formula  symmetry  theory  result
GaPtRhMg  Pmmm, orthorhombic  ML-r2SCAN meta-GGA  interband imaginary permittivity ε″ at 1.25 eV 26
WMnPt2  P4/mmm  ML-r2SCAN meta-GGA  light transmittance τv of a 10 nm layer 14 %